| Compound | Symmetry | Theory | Light transmittance τ_v of a 10 nm layer [%] |
|---|---|---|---|
| C4 Sc1 Ta5 | P4/mmm, #123 | ML-r2SCAN | 25.0 |
| P2 V1 | C2/m, #12 | ML-r2SCAN | 20.6 |
| Ag2 Au2 Ga3 Mg1 | P63/mmc, #194 | ML-r2SCAN | 19.2 |
| Rb1 Sb2 Sn2 | R-3, #148 | ML-r²SCAN+rVV10 | 33.5 |
| Ba1 Cu10 Y1 | Pmmm, #47 | ML-r2SCAN | 39.0 |
| SrIrAuSi | P4/nmm | ML-r2SCAN | 40.6 |
| Mn4Ni2PdRh | C2/m | ML-r2SCAN | 18.0 |
| ordered Sn0.5Ge0.5Au8 | P6222, #180 | ML-r2SCAN | 32.4 |
| Al3 Co2 Cu1 Sc3 | Pm, #6 | ML-r2SCAN | 19.8 |
| Ba2 Cd1 Cu1 Hf1 W7 | P-3, #147 | ML-r2SCAN | 24.4 |
| Ir4 La1 Re1 Ru3 Sn8 Sr3 | P4/nmm, #129 | ML-r2SCAN | 30.4 |
| Cu2 V1 Zr1 | P4/mmm, #123 | ML-r2SCAN | 25.1 |
| Sc2IrZn | Fm-3m | ML-r2SCAN | 46.2 |
| Al5 Mg8 Ni15 Si4 Y1 | R3, #146 | ML-r2SCAN | 29.5 |
| Ba2Ni2Ga | C2/c | ML-r2SCAN | 29.5 |
| Ca2ZnGa7 | P4mm | ML-r2SCAN | 13.9 |
| TiWB | Cmcm | ML-r2SCAN | 19.9 |
| B2 Cr1 Rh5 Zn2 | P4/mbm, #127 | ML-r2SCAN | 20.9 |
| Cu4 Sn4 Ti1 Y7 | R-3m, #166 | ML-r2SCAN | 28.3 |
| D03 Cu3Sb | - | ML-r2SCAN | 10.5 |
| Eu1 Ge1 Mg1 | Pnma, #62 | ML-r2SCAN | 23.1 |
| La4 Mg3 Tc2 | P2/m, #10 | ML-r2SCAN | 23.2 |
| Ni2 Y1 Zn2 | I4/mmm, #139 | ML-r2SCAN | 28.1 |
| Ag1 Au4 Ba1 Mg2 | R-3m, #166 | ML-r2SCAN | 27.8 |